Learned estimates of DFT results for materials that may not exist (not first-principles results):

Task: estimate the ML-r2SCAN+U+rVV10 result for chromium niobium oxide (CrNbO₅) [No. 4].
Answer: hole eff. mass 6 mₑ

Q: What does ML-r2SCAN+rVV10 give for a neutral Ag vacancy in AgScSe2 [P-3m1] (Ag-rich)?
A: The defect formation energy is 0.1 eV.

Q: What does ML-r2SCAN give for Be solute in Ir at 800 K?
A: The GB segregation free energy is -0.7 eV.

Task: estimate the ML-HSE06 result for Sr2Si3Ge2O12 [C2/c].
Answer: predicted E_g 5.8 eV

Q: What does ML-r2SCAN give for the (110) surface of Pd12GeBi3 [P4/mmm]?
A: The E_vac − E_F is 4.4 eV.

Q: What does ML-r2SCAN+rVV10 with HSE06 band edges give for P3̄m1 Sb₂Te(0001) on a C2/c Y₂SiO₅(111̄) substrate (remark: this method failed a lab check)?
A: The n-type barrier height is 3.2 eV.

Q: What does an ML model of a dielectric-dependent hybrid + SOC give for the interface of PbSnO₃ with CaHfO₃ (substrate: LaAl₀.₂₅Sc₀.₇₅O₃(001)) (remark: this method failed a lab check)?
A: The conduction band offset (CaHfO₃ relative to PbSnO₃) is 2.7 eV.

Task: estimate the ML-r2SCAN result for the Ni–Pt exchange defect in intermetallic WNi₆Pt₅ [No. 71] (charge: 0).
Answer: total energy change on exchanging the positions of two nearby atoms -0.1 eV

Task: estimate the ML-r2SCAN with HSE06 band edges result for the c-BN(110)–Zr₂Rh interface (remark: this method failed a lab check).
Answer: n-type barrier height 3.2 eV

Task: estimate the ML-RPBE result for the (114) surface of Hf4Zr5 [I4/mmm].
Answer: E_ad of C using RPBE 0.0 eV

Q: What does ML-r2SCAN+rVV10 give for bilayer Nb₃SiTe₆ (remark: this method failed a lab check)?
A: The ideal work of separation is 0.36 J/m2.

Task: estimate the ML-PBE0 result for barium aluminum oxide (BaAl₂O₄) [No. 40].
Answer: predicted E_g 6.5 eV

Q: What does ML-HSE06 give for CaV5Cr5Cu7 [Amm2]?
A: The predicted E_g is 0.0 eV.

Q: What does an ML model of the study of a defect (r2SCAN, against HSE06's band edges) give for a chromium substitutional on tin in Cd₂SnSiP₄ [No. 82] (remark: further charges may be stable)?
A: The ΔH_f of the defect at E_F = E_VBM + E_g/2 in its most favorable growth limit is 1.4 eV.

Task: estimate the ML-r2SCAN result for a neutral Pd vacancy in PdCuAl2 [Fm-3m] (Pd-rich).
Answer: defect formation energy 1.8 eV

Q: What does ML-RPBE give for a (001)-oriented La₃Al₃Ga₃Ni₄Pd₁₀Pt₆ surface [No. 1]?
A: The OOH adsorption energy (RPBE) is 2.9 eV.

Task: estimate the ML-r2SCAN result for lanthanum lithium silicide (LaLiSi) [No. 62] (at a temperature of 300 K).
Answer: monoisotopic lattice thermal conductivity 4 W/m·K

Q: What does an ML model of a dielectric-dependent hybrid + SOC give for the interface of β-Al₀.₂₅In₀.₂₅Ga₁.₅O₃ with β-(Al₀.₇₅Ga₀.₂₅)₂O₃ (substrate: β-Ga₂O₃(010)) (remark: this method failed a lab check)?
A: The conduction band offset (β-Al₁.₅Ga₀.₅O₃ relative to β-Al₀.₂₅In₀.₂₅Ga₁.₅O₃) is 1.5 eV.

Q: What does ML-RPBE give for the (112) surface of TbNi2Cs2 [I4/mmm]?
A: The E_ad of N using RPBE is -0.5 eV.

Q: What does ML-r2SCAN give for calcium yttrium molybdenum nitride (Ca₃Y₃MoN₈) [No. 166]?
A: The enthalpy of formation is -1.3 eV/atom.

Task: estimate the ML-r2SCAN result for GaSiCN [I212121].
Answer: m_e* 0.4 mₑ

Task: estimate the ML-HSE06 result for CsNaC2 [Pnma].
Answer: predicted E_g 4.8 eV

Task: estimate the ML-r2SCAN result for SrCa2Zn3In2Pd [C2/m].
Answer: plasma frequency ω_p 3.9 eV

Task: estimate the ML-HSE06 result for intermetallic Sr₂Pd₆Cu [No. 164].
Answer: predicted E_g 0.0 eV